Surrogate-model predictions

Compound; Method; Remark; W_sep [J/m^2]
V6C5(0001)/TaN(11-20) [P-6m2]; ML-estimated r²SCAN+rVV10; -; 4.4
KO(110)/YOF(01-12); ML-estimated r²SCAN+rVV10; -; 0.6
PtS(101)/Rb2TeCl6(110); ML-estimated r²SCAN+rVV10; -; 0.3
Ca3SiO(110)/SnSe2(0001); ML-estimated r²SCAN+rVV10; -; 1.4
P-3m1 Ag2F(10-10) on Pn-3m SiC2N4(100); ML-estimated r²SCAN+rVV10; this method failed a lab check: work of separation; 1
Mo3Ge(111)/RbAlF4(100); ML-estimated r²SCAN+rVV10; this method failed a lab check: work of separation; 0.7
AuSn(0001)/Rb2PtC2(10-10); ML-estimated r²SCAN+rVV10; this method failed a lab check: work of separation; 0.7
Nb3Sn(110)/Cu2SiS3(010); ML-estimated r²SCAN+rVV10; this method failed a lab check: work of separation; 3.5